Formula, Symmetry, Case, Theory, IP [eV]
BaP2O6, C2/c, (110) surface, ML-r²SCAN, 6.45